amorphous Si21As20Te59
functional: ML-r2SCAN+rVV10
remark: a learned potential made the glass
formation energy per atom: 0.1 eV atom⁻¹

In0.375Al0.625As0.4375Sb0.5625/In0.5Ga0.5As0.5625Sb0.4375 grown on CdSe(110)
functional: ML-HSE06 + spin-orbit coupling
remark: this method failed a lab check
conduction-band edge of In0.5Ga0.5As0.5625Sb0.4375 above that of In0.375Al0.625As0.4375Sb0.5625: -0.7 eV

BaCa(O2)2 (R-3)
functional: ML-DFT-r2SCAN
electron band mass: 1.0 m₀

bilayer ScAsCl
functional: ML-r2SCAN+rVV10
remark: this method failed a lab check
separation work: 0.27 J/m²

cubic SrCa2La6Zn6 intermetallic (F-43m)
functional: ML-DFT-r2SCAN
resistivity ρ at 300 K: 117 μΩ-cm

NdNb6Ga6 (Immm)
functional: ML-DFT-r2SCAN
shear modulus: 74 GPa

tetragonal Cd3GeAs2S2 (P-4m2), (001) surface
functional: ML-DFT-r2SCAN
E_ads(O) from r2SCAN: 1.6 eV

rhombohedral CrMo7S12O12 (R3)
functional: ML-r2SCAN+U
estimated band gap: 1.0 eV